crystal	symmetry	theory	dE_g/dP [meV/GPa]
Ga2P2Se6	R3	ML-r2SCAN+rVV10	-41
Hf1 Mn1 O4	I4₁md	ML-DFT-r2SCAN	30